These calculated values have been blurred a little, so none is exact

Compound & System & Functional & Migration barrier (in all three dimensions) [eV] \\
\hline
zinc-blende AlAs & diffusing F interstitials in the -1 charge state & approximate HSE06 & 1.85 \\